Learned estimates of DFT results for materials that may not exist (not calculations).

We ran ML-r²SCAN+rVV10 on Fm-3m KI(100) on P21/m V2O5(001) (remark: this method failed a lab check) and found that its work per unit area to separate the interface into two free surfaces is 0.24 J m-2.
When hexagonal InGaO3 (0001) with a cubic ErSb (100) overlayer is calculated with ML-r²SCAN+rVV10 (remark: this method failed a lab check), the work per unit area to separate the interface into two free surfaces is 1.34 J m-2.
We ran ML-r²SCAN+rVV10 on Pm-3m ScAl3(100) on P21/c MoO2(010) (remark: this method failed a lab check) and found that its work per unit area to separate the interface into two free surfaces is 2.65 J m-2.
We ran ML-r²SCAN+rVV10 on SiC (110) [F-43m] with an orthorhombic LaFeO3 (100) overlayer (remark: this method failed a lab check) and found that its work per unit area to separate the interface into two free surfaces is 3.19 J m-2.
When trigonal Ge2Sb2Te5 (0001) with a hexagonal Al5C3N (0001) overlayer is calculated with ML-r²SCAN+rVV10 (remark: this method failed a lab check), the work per unit area to separate the interface into two free surfaces is 0.40 J m-2.
When rhombohedral SrZrN2 (10-14) with a monoclinic Nb2O5 (001) overlayer is calculated with ML-r²SCAN+rVV10 (remark: this method failed a lab check), the work per unit area to separate the interface into two free surfaces is 1.42 J m-2.
We ran ML-r²SCAN+rVV10 on R-3m Bi2Te2S(0001) on I-42m Cu2CdSnTe4(001) (remark: this method failed a lab check) and found that its work per unit area to separate the interface into two free surfaces is 0.33 J m-2.
We ran ML-r²SCAN+rVV10 on Pbcn W2C(111) on I222 Ag2BaSnS4(001) (remark: this method failed a lab check) and found that its work per unit area to separate the interface into two free surfaces is 2.39 J m-2.
We ran ML-r²SCAN+rVV10 on Fm-3m TaC(100) on P63/mmc V2AlC(0001) (remark: this method failed a lab check) and found that its work per unit area to separate the interface into two free surfaces is 4.14 J m-2.
We ran ML-r²SCAN+rVV10 on cubic GaP (110) with an orthorhombic BaZnOS (001) overlayer (remark: this method failed a lab check) and found that its work per unit area to separate the interface into two free surfaces is 0.67 J m-2.
When orthorhombic AlInN2 (100) [wurtzite (11-20)] with a tetragonal TiAl (110) overlayer is calculated with ML-r²SCAN+rVV10 (remark: this method failed a lab check), the work per unit area to separate the interface into two free surfaces is 2.89 J m-2.
When cubic PbSe (100) with a trigonal TiTe2 (0001) overlayer is calculated with ML-r²SCAN+rVV10 (remark: this method failed a lab check), the work per unit area to separate the interface into two free surfaces is 0.38 J m-2.
We ran ML-r²SCAN+rVV10 on monoclinic BiSe2 (10-1) with a C15 YNi2 (100) overlayer (remark: this method failed a lab check) and found that its work per unit area to separate the interface into two free surfaces is 3.21 J m-2.
We ran ML-r²SCAN+rVV10 on cubic Cs2SnCl6 (100) with a hexagonal CdS (10-10) overlayer (remark: this method failed a lab check) and found that its work per unit area to separate the interface into two free surfaces is 0.24 J m-2.
When Pn-3m Cu2O(110) on Fm-3m PbS(100) is calculated with ML-r²SCAN+rVV10 (remark: this method failed a lab check), the work per unit area to separate the interface into two free surfaces is 1.28 J m-2.
When monoclinic ScNbO4 (110) with a cubic Si (100) overlayer is calculated with ML-r²SCAN+rVV10 (remark: this method failed a lab check), the work per unit area to separate the interface into two free surfaces is 1.27 J m-2.
When hexagonal Zr3Al3C5 (0001) with a cubic Ir (111) overlayer is calculated with ML-r²SCAN+rVV10 (remark: this method failed a lab check), the work per unit area to separate the interface into two free surfaces is 4.30 J m-2.
We ran ML-r²SCAN+rVV10 on rhombohedral Sb2Te2Se (0001) with a cubic MgAu (100) overlayer (remark: this method failed a lab check) and found that its work per unit area to separate the interface into two free surfaces is 0.82 J m-2.
We ran ML-r²SCAN+rVV10 on trigonal GeO2 (10-10) with a tetragonal Ba2Nb5O9 (001) overlayer (remark: this method failed a lab check) and found that its work per unit area to separate the interface into two free surfaces is 2.31 J m-2.
We ran ML-r²SCAN+rVV10 on tetragonal BAsO4 (100) with a L12 Ni3Si (110) overlayer (remark: this method failed a lab check) and found that its work per unit area to separate the interface into two free surfaces is 1.46 J m-2.
When cubic SiGe (110) with a tetragonal AgLaOS (001) overlayer is calculated with ML-r²SCAN+rVV10 (remark: this method failed a lab check), the work per unit area to separate the interface into two free surfaces is 1.46 J m-2.
We ran ML-r²SCAN+rVV10 on tetragonal NbPd3 (112) with an orthorhombic YAlO3 (100) overlayer, lattice match 3 (remark: this method failed a lab check) and found that its work per unit area to separate the interface into two free surfaces is 2.22 J m-2.
We ran ML-r²SCAN+rVV10 on hexagonal HfB2 (0001) with an ε-Cu15Si4 (110) overlayer, lattice match 2 (remark: this method failed a lab check) and found that its work per unit area to separate the interface into two free surfaces is 4.17 J m-2.
When cubic Fe3O4 (100) with a hexagonal MgTe (10-10) overlayer is calculated with ML-r²SCAN+rVV10 (remark: this method failed a lab check), the work per unit area to separate the interface into two free surfaces is 1.17 J m-2.
We ran ML-r²SCAN+rVV10 on ilmenite-type CaSnO3 (0001) with a cubic BAs (110) overlayer (remark: this method failed a lab check) and found that its work per unit area to separate the interface into two free surfaces is 0.30 J m-2.
We ran ML-r²SCAN+rVV10 on half-Heusler LiZnN (100) with an orthorhombic MgB7 (001) overlayer, lattice match 2 (remark: this method failed a lab check) and found that its work per unit area to separate the interface into two free surfaces is 3.06 J m-2.
We ran ML-r²SCAN+rVV10 on orthorhombic Al4CO4 (010) with a tetragonal ZnGeP2 (110) overlayer (remark: this method failed a lab check) and found that its work per unit area to separate the interface into two free surfaces is 0.92 J m-2.
We ran ML-r²SCAN+rVV10 on cubic NdB6 (111) with a cubic ErSb (100) overlayer (remark: this method failed a lab check) and found that its work per unit area to separate the interface into two free surfaces is 1.00 J m-2.
When P-6m2 TaN(10-10) on I-4 Cu2ZnSnSe4(100) is calculated with ML-r²SCAN+rVV10 (remark: this method failed a lab check), the work per unit area to separate the interface into two free surfaces is 0.45 J m-2.
When tetragonal ZrO2 (101) with a monoclinic LuTaO4 (010) overlayer is calculated with ML-r²SCAN+rVV10 (remark: this method failed a lab check), the work per unit area to separate the interface into two free surfaces is 1.84 J m-2.
We ran ML-r²SCAN+rVV10 on cubic RbMnF3 (100) with a δ-NbN (100) overlayer (remark: this method failed a lab check) and found that its work per unit area to separate the interface into two free surfaces is 1.18 J m-2.
We ran ML-r²SCAN+rVV10 on tetragonal TiAlN2 (001) [rock salt (100)] with a hexagonal NbSi2 (0001) overlayer (remark: this method failed a lab check) and found that its work per unit area to separate the interface into two free surfaces is 2.92 J m-2.